Surrogate-model predictions

With surrogate r2SCAN+rVV10, we obtain for K<sub>3</sub>Sb(0001) covered by Hf(10-10) (remark: this method failed a lab check: work of separation) an ideal work of separation (W<sub>sep</sub>) of 0.84 J m⁻².
Calculations on Pm-3m HoHg(111) on Pm-3m PdCu3(111) with surrogate r2SCAN+rVV10 yield an ideal work of separation (W<sub>sep</sub>) of 3.01 J m⁻².
With surrogate r2SCAN+rVV10, we obtain for BaF<sub>2</sub>(111) covered by SiTe<sub>2</sub>(0001) (remark: this method failed a lab check: work of separation) an ideal work of separation (W<sub>sep</sub>) of 0.22 J m⁻².
With surrogate r2SCAN+rVV10, we obtain for SrNb<sub>4</sub>O<sub>6</sub>(001) covered by hexagonal NbN(10-12) an ideal work of separation (W<sub>sep</sub>) of 2.57 J m⁻².